{"formula": "La6Ni6Mo2O21", "sg": "R3", "xc": "ML-r²SCAN+U", "E_form [eV atom⁻¹]": -2.57}